Machine-learning estimates, not calculations

ML-estimated r²SCAN+rVV10 gives a film of W₅Si₃(110) on SrZrN₂(101̄4) (remark: this method failed a lab check: work of separation) an interfacial work of separation of 2.05 J m⁻².
ML-estimated r²SCAN+rVV10 predicts that Fm-3m Pt(110) on R32 Ni3Se2(10-11) has an interfacial work of separation of 2.41 J m⁻².
ML-estimated r²SCAN+rVV10 gives Ag(001) on a FeB-structured ZrSi(210) substrate (remark: this method has passed no lab check, and failed one on pairs that react) an interfacial work of separation of 2.14 J m⁻².
ML-estimated r²SCAN+rVV10 predicts that a film of TaN(101̄0) (P6̄m2) on PtIn₂(110) has an interfacial work of separation of 1.28 J m⁻².
ML-estimated r²SCAN+rVV10 gives a film of KErS₂(101̄4) on triclinic HfZrO₄(001) [baddeleyite (001)] an interfacial work of separation of 0.93 J m⁻².
ML-estimated r²SCAN+rVV10 gives a film of Ir₂Si(001) on CrB₄(100) an interfacial work of separation of 4.59 J m⁻².
ML-estimated r²SCAN+rVV10 predicts that P-3m1 PdTe2(0001) on P42/mnm RuO2(110) has an interfacial work of separation of 0.89 J m⁻².
ML-estimated r²SCAN+rVV10 predicts that a film of TiIr₃(100) on Ru(101̄1) has an interfacial work of separation of 5.7 J m⁻².
ML-estimated r²SCAN+rVV10 predicts that a film of NiGe(001) on ScNi₂(100) has an interfacial work of separation of 3.44 J m⁻².
ML-estimated r²SCAN+rVV10 gives Sn(100) on Sr-ended SrHfO3(010) (orthorhombic perovskite structure) (remark: this method failed a lab check: a work of adhesion's change between two substrates) an interfacial work of separation of 0.71 J m⁻².
ML-estimated r²SCAN+rVV10 predicts that Pm-3n Cr3Si(110) on Fm-3m Cu(111) has an interfacial work of separation of 3.86 J m⁻².
ML-estimated r²SCAN+rVV10 predicts that a film of HfTe₂(0001) on LaOF(101) (remark: this method failed a lab check: work of separation) has an interfacial work of separation of 0.42 J m⁻².
ML-estimated r²SCAN+rVV10 predicts that a film of RbYS₂(112̄0) on LiOH(001) has an interfacial work of separation of 0.51 J m⁻².
ML-estimated r²SCAN+rVV10 gives a film of YSe(100) on FeAs₂(101) (remark: this method failed a lab check: work of separation) an interfacial work of separation of 1.95 J m⁻².
ML-estimated r²SCAN+rVV10 gives Pm-3m HoMg(110) on P-6m2 NbN(10-11) an interfacial work of separation of 3.03 J m⁻².
ML-estimated r²SCAN+rVV10 predicts that a film of Ag₂O(100) on NiF₂(100) has an interfacial work of separation of 1.22 J m⁻².
ML-estimated r²SCAN+rVV10 gives a film of FeNi₃(110) on Bi₁₂SiO₂₀(110) (remark: this method failed a lab check: work of separation) an interfacial work of separation of 1.52 J m⁻².
ML-estimated r²SCAN+rVV10 gives a film of V₂GaC(0001) on Sb₂Te(0001) an interfacial work of separation of 2.19 J m⁻².
ML-estimated r²SCAN+rVV10 predicts that Pnma IrGe(001) on C2/m Al2O3(100) (remark: this method failed a lab check: work of separation) has an interfacial work of separation of 0.52 J m⁻².
ML-estimated r²SCAN+rVV10 gives a film of ScSi(001) on NiSi(001) an interfacial work of separation of 2.85 J m⁻².
ML-estimated r²SCAN+rVV10 gives a film of As(0001) on Ti₂AlC(0001) an interfacial work of separation of 2.75 J m⁻².
ML-estimated r²SCAN+rVV10 gives a film of LaZn(110) on ZnSiN₂(010) (remark: this method failed a lab check: work of separation) an interfacial work of separation of 2.26 J m⁻².
ML-estimated r²SCAN+rVV10 gives a film of Ni₃Se₂(011̄2) on MgB₂(101̄0) an interfacial work of separation of 1.49 J m⁻².
ML-estimated r²SCAN+rVV10 predicts that a film of TaNi₂(110) on Ag₅SbS₄(010) (remark: this method failed a lab check: work of separation) has an interfacial work of separation of 2.48 J m⁻².
ML-estimated r²SCAN+rVV10 predicts that a film of Ni(110) on XeF₂(101) (remark: this method failed a lab check: work of separation) has an interfacial work of separation of 2.58 J m⁻².
ML-estimated r²SCAN+rVV10 gives a film of NbAs(101) on AgGaTe₂(103) (remark: this method failed a lab check: work of separation) an interfacial work of separation of 1.65 J m⁻².
ML-estimated r²SCAN+rVV10 predicts that a film of BaAg₂(011) on YGe(111) has an interfacial work of separation of 1.14 J m⁻².
ML-estimated r²SCAN+rVV10 gives a film of Cu(100) on TiAl₃(001) an interfacial work of separation of 3.35 J m⁻².
ML-estimated r²SCAN+rVV10 predicts that Mo(110) on a fluorite-structured ThO₂(111) substrate (remark: this method failed a lab check: a work of adhesion's change between two substrates) has an interfacial work of separation of 1.48 J m⁻².
ML-estimated r²SCAN+rVV10 predicts that I4/mcm Hf2Ge(211) on Fm-3m Au(111) has an interfacial work of separation of 3.11 J m⁻².
ML-estimated r²SCAN+rVV10 predicts that a film of Ag₂BaSnSe₄(001) on BiOF(001) has an interfacial work of separation of 0.42 J m⁻².
ML-estimated r²SCAN+rVV10 predicts that a film of TaB(001) on As₂S₃(010) (remark: this method failed a lab check: work of separation) has an interfacial work of separation of 2.36 J m⁻².